Surrogate-model predictions

With ML-predicted HSE06, we obtain for the nearest-neighbour configuration of a single N interstitial and a single F interstitial in theta-Al2O3 a binding energy (positive if they attract) (F_i(-1) + N_i(-1) → F_i–N_i(-2)) of -0.12 eV.

Calculations on a Nb atom occupying a Sn site paired with Te on the O site in rutile SnO2 (space group P42/mnm) with ML-predicted HSE06 (remark: shallow levels aren't counted) yield a (+5/+3) level measured from the valence band maximum of 0.45 eV.

With ML-HSE06, we obtain for the Ru_Si–V_Si complex [+2] in Si (space group Fd-3m) (diamond-cubic) a long-range migration barrier of 1.91 eV.

With ML-estimated HSE06, we obtain for a C atom occupying an O site next to a Sc_Ga substitution in β-Ga2O3 (remark: shallow levels aren't counted) a thermodynamic +4/+3 level above the valence band of 2.07 eV.